Read every value below as a machine-learned estimate of what the stated method would give, not as a calculation or measurement. Some random noise has been added.

In the case of Mo(110) on NbB(010) (CrB structure) with 9.6 atoms of F per square nanometre trapped beneath the film (remark: not checked against measurements), the relaxed adhesion energy (work per area to split the interface, minimized over which surface keeps the impurity) from ML-r2SCAN is 0.90 J/m².
For the separation energy per unit area (after relaxation, impurity kept on the side that minimizes the energy) for delafossite-type PtCoO2(01-12) covered first with S at a dose of 3.6e14 cm^-2 and then with Ni(001) (remark: this method has passed no lab check, and failed one on pairs that react), the ML-r2SCAN+rVV10 value is 1.6 J/m².
Evaluating the relaxed separation energy per unit area for a film of Tl(0001) on O-ended delafossite-type PtCoO2(0001) with O at a coverage of 0.44 ML at the interface (remark: not checked against measurements) with ML-r2SCAN gives 1.55 J/m².
ML-r2SCAN puts the work of adhesion (energy per area to part the interface into relaxed surfaces, leaving the impurity where the energy is lower) for Cu(111)/TiN(110) (rock salt structure) with 0.42 ML of S between film and substrate (remark: not checked against measurements) at 1.4 J/m².
This section concerns Pb(001)/rock salt-type TaN(110) with a sheet density of 1.1e15 S atoms per cm² between film and substrate (remark: this method has passed no lab check, and failed one on pairs that react), whose work of separation in ML-r2SCAN+rVV10 is about 1.4 J/m2.
The short answer is that the ML-r2SCAN film-substrate work of separation (including relaxation, with the impurity remaining on the surface where it is more stable) for an interface holding Zr impurities at 8.6e14 cm⁻² between Cu(111) and rhombohedral MoB2-type MoB2(10-14) (remark: not checked against measurements) is 2.66 J/m2.
For an interface holding 2.7e14 atoms/cm² of O between Rh(111) and β-YF3-type YF3(010) (remark: this method failed a lab check: a work of adhesion's change between two substrates), the ML-r2SCAN+rVV10 film-substrate work of separation (including relaxation, with the impurity remaining on the surface where it is more stable) is about 0.6 J/m².
The predicted relaxed separation work for La(111) in contact with Ti2N(101) (anti-rutile structure) across an interface containing Cl at a coverage of 1/3 ML (remark: this method has passed no lab check, and failed one on pairs that react), using ML-r2SCAN+rVV10, is 1.9 J/m².
Checked the ML-r2SCAN work of separation after relaxation for HfGeO4(001) (scheelite structure) covered first with an amount of H equivalent to 1/2 ML and then with Au(001) (remark: not checked against measurements) and got about 0.26 J/m².
This section concerns a layer of Nb(110) on a substrate of anti-rutile-type Ti2N(111) with Cl at a coverage of 0.44 ML sandwiched between them (remark: this method has passed no lab check, and failed one on pairs that react), whose relaxed work of separation (cost per unit area of detaching the film, with the impurity on the more favourable face) in ML-r2SCAN+rVV10 is 0.6 J/m².
The predicted work of adhesion (energy per area to part the interface into relaxed surfaces, leaving the impurity where the energy is lower) for NiAl(110) on Sc2O3(110) (bixbyite structure) with 11.7 F atoms per square nanometre between them (remark: this method failed a lab check: a work of adhesion's change between two substrates), using ML-r2SCAN+rVV10, is 1.7 J/m2.
The film-substrate work of separation (including relaxation, with the impurity remaining on the surface where it is more stable) that ML-r2SCAN assigns to the Au(001)/MgO(001) (rock salt structure) interface with O at an areal density of 10.1 nm^-2 (remark: not checked against measurements) is 0.35 J/m².
In ML-r2SCAN+rVV10, the relaxed separation work (lower of the values for leaving the impurity on the film or on the substrate) associated with Bi(0001) on B-ended HfB2(0001) (aluminium diboride structure) with an amount of S equivalent to 1.00 ML between them (remark: this method has passed no lab check, and failed one on pairs that react) is 0.69 J/m².
Property: relaxed film-substrate work of separation; system: rock salt-type NaCl(001) coated with Pb(111), with 0.75 ML of Al at the boundary (remark: not checked against measurements); ML-r2SCAN value: about 0.08 J/m².
